Estimates, from a fitted model

Table. ML-estimated bulk modulus [GPa].
NiVGe₀.₀₈Si₁.₉₂O₆: 149
ZnTi(OH)6: 49.2
TlAs5: 25.5
SrGeN₂: 115
Ti3Si0.6Ge0.4C2: 173
VSr₃P₃O₁₃: 75
Gd₀.₇₅Sm₀.₂₅AsO₄: 131
Mn2.9Fe0.1O4 (space group I41/amd): 162
Sr₁.₆Ca₀.₄NiWO₆: 149
Hf₃Ce₂Si₄ (space group P4₁2₁2): 110
SrGeS3: 38.0
MgCo₅: 143
Li0.03K0.97B5.67: 126
CrTmAs₃: 101
Ga₃Nb₆O₁₁: 168
Cu₂CeO₂: 108